These notes report only estimates from a machine-learned model of what the named methods would give, not calculations or measurements. Some random noise has been added.

Estimated r2SCAN puts the segregation energy (energy change on moving the dopant from inside the semiconductor to its most stable interface site) for amorphous SiO2 on SiGe3(001) with a single Zn atom replacing Si at the interface (remark: an idealized interface; a learned potential made the glass) at -0.2 eV.
Evaluating the energy of segregation (dopant at the optimal interface site minus dopant in the semiconductor) for the Na/Si(110) heterointerface hosting a single Co interstitial (remark: an idealized interface) with estimated r2SCAN gives -1.8 eV.
If you need the bulk-to-interface segregation energy for As on a host lattice site at the interface of Ge(001) with an overlayer of ZrGe2 (remark: an idealized interface), estimated r2SCAN gives -1.23 eV.
For the interfacial segregation energy (energy at the preferred interface site, taking the semiconductor interior as zero) of an interface between VSi2 and SiGe(001) containing In on the Si sublattice (remark: an idealized interface), estimated r2SCAN yields -0.86 eV.
With exchange and correlation described by estimated r2SCAN, the segregation energy (final minus initial energy as the dopant leaves the semiconductor interior for the best interface site) for interstitial Sc where V3B2 meets Si(111) (remark: an idealized interface) is about -2.1 eV.
For the bulk-to-interface transfer energy (dopant energy at the best interface site minus that in the semiconductor) of an extra O atom between lattice sites at an interface site in the amorphous Y0.8Sr0.2O1.4/Si(001) stack (remark: an idealized interface; a learned potential made the glass), estimated r2SCAN yields -0.7 eV.
As for Sb occupying one Ge site at the Ta/Ge(001) interface (remark: an idealized interface), the dopant segregation energy (positive if the dopant prefers the semiconductor interior to every interface site) with estimated r2SCAN comes out at -1.16 eV.
This section concerns Sb substituting for Si sitting between the VN film and the Si(110) surface (remark: an idealized interface), whose interfacial segregation energy (energy at the preferred interface site, taking the semiconductor interior as zero) in estimated r2SCAN is -0.4 eV.
Within the estimated r2SCAN approximation, the interface segregation energy for Ag at an interstitial site located at the Si(001)/ErAs boundary (remark: an idealized interface) takes the value -3.1 eV.
The estimated r2SCAN number for the segregation energy per dopant atom of the In (body-centred tetragonal)/Ge(110) interface with a single N atom replacing Ge (remark: an idealized interface) is -1.7 eV.
Density functional theory with estimated r2SCAN puts the interface segregation energy for an interstitial O atom at the boundary between SiGe(110) and a film of Ru2Si (Co2Si type) (remark: an idealized interface) at -0.69 eV.
In the case of amorphous Zr0.6Tm0.4O1.54N0.17 on Si(001) with a single F interstitial at the interface (remark: an idealized interface; a learned potential made the glass), the solute segregation energy (energy with the dopant at its preferred interface site less that with it in the semiconductor) from estimated r2SCAN is about -3.6 eV.
For Se occupying one Si site at the Si(110) face beneath a layer of Ti2AlN (remark: an idealized interface), estimated r2SCAN gives the best-site segregation energy as -2.5 eV.
The minimum segregation energy (interface minus semiconductor interior, at the most favourable site) for the O_i defect at an interface site in the Zr5Ge3/Si(111) stack (remark: an idealized interface), according to estimated r2SCAN, is -1.62 eV.
For an interface between ZrGe and Si(111) containing an interstitial Cr atom (remark: an idealized interface), the estimated r2SCAN segregation energy (negative when the best interface site is more stable than a site inside the semiconductor) is -2.5 eV.
